Neural-network predictions for known or invented materials (not simulated directly).

With ML-DFT-r2SCAN, we obtain for Ni5Pt6Zn in Immm a plasma frequency of 5.21 eV.
Calculations on SrLaMnTaO6 in P2_1, No. 4 with ML-r2SCAN+U yield a shear modulus of 66 GPa.
Calculations on an O atom occupying a S lattice site in Ca10As2S7 in P2_1/c, No. 14 (in the growth environment that most promotes this defect) with ML-r2SCAN with HSE06 band edges (remark: further charges may be stable) yield a formation energy with Fermi level in mid gap of 0.91 eV.
With ML-r2SCAN+rVV10 with HSE06 band edges, we obtain for Pm-3m SrTiO3(100) on P3121 GeO2(10-11) a valence offset (film less substrate) of 1.70 eV.
Calculations on HfTaBi in P4/nmm with ML-DFT-r2SCAN yield an energy of formation of -0.11 eV per atom.
With ML-DFT-r2SCAN, we obtain for a (100)-oriented surface of BaPt2Zn5 in Immm, No. 71 a work function of 3.52 eV.
Calculations on 2L-AlSiTe3 with ML-r2SCAN+rVV10 (remark: this method failed a lab check) yield a work of separation of 0.246 J/m².
Calculations on LaYCo2Ge2C in Cm with ML-DFT-r2SCAN yield a plasma frequency of 2.62 eV.
Calculations on C14H6I2S4 in P2_1/c, No. 14 with ML-DFT-HSE06 yield a predicted band gap of 2.67 eV.
Calculations on a Ca atom occupying a Hg lattice site in Cd3Ga6Cu2SiHgSe10 in Pc, No. 7 (in the growth environment that most promotes this defect) with ML-r2SCAN+rVV10 with HSE06 band edges (remark: further charges may be stable) yield a formation energy with Fermi level in mid gap of 1.07 eV.
With ML-r2SCAN+rVV10 with HSE06 band edges, we obtain for a Ge vacancy defect in Sr3Ge2Sb4 in Pc, No. 7 (in the growth environment that most promotes this defect) (remark: further charges may be stable) a formation energy with Fermi level in mid gap of 1.24 eV.
Calculations on a (0001)-oriented surface of Nd3InO6 in R-3, No. 148 with ML-DFT-r2SCAN (remark: 4f levels left out) yield an ionization potential of 4.95 eV.
Calculations on a Bi vacancy defect in BiRuTe in P2_1/c, No. 14 with ML-DFT-HSE06 (remark: further charges may be stable) yield a transition level above valence band (0/-1) of 0.52 eV.
With ML-r2SCAN+rVV10 with HSE06 band edges, we obtain for a Sn-on-Cd antisite defect in Cd2SnSiAs4 in I-4, No. 82 (remark: further charges may be stable) a transition level above valence band (+1/0) of 0.88 eV.
Calculations on a neutral Sc vacancy defect in LuScAl2O6 in Ibca, No. 73 (Sc-rich limit) with ML-DFT-r2SCAN yield a defect formation energy of 14.43 eV.
With ML-r2SCAN+rVV10, we obtain for La3AgN in Pnma, No. 62 a bulk modulus of 66 GPa.
Calculations on P-3m1 CaCd2As2(0001) on P3121 Te(10-10) with ML-r2SCAN+rVV10 with HSE06 band edges yield a valence offset (film less substrate) of 0.23 eV.
Calculations on O3-cobalt dioxide with ML-r2SCAN+U yield a bulk modulus of 68 GPa.
Calculations on CdFe2PO4 in C2/c, No. 15 with ML-r2SCAN+U yield a predicted band gap of 0.05 eV.
With ML-r2SCAN+rVV10, we obtain for Al(111) on Nb2O5(110) (B-type pentoxide structure) (remark: this method failed a lab check) a work of separation of 1.14 J/m².
Calculations on amorphous Hf–Mg–O–N (33.4 at.% Hf, 1.8 at.% Mg, 57.8 at.% O and 7.1 at.% N) with ML-r2SCAN+rVV10 (remark: a learned potential made the glass) yield a density of 9.49 g/cm³.
With ML-DFT-r2SCAN, we obtain for Li3GaSiO5 in Pna2_1, No. 33 a static permittivity of 6.20.
With ML-DFT-r2SCAN, we obtain for the Ni3Fe/Al2O3 interface (remark: a learned potential made the glass) a unrelaxed work of separation of 1.61 J/m².
Calculations on Ba3GeO(010) on a Ni2Si(001) substrate with ML-r2SCAN+rVV10 (remark: this method failed a lab check) yield a work of separation of 1.83 J/m².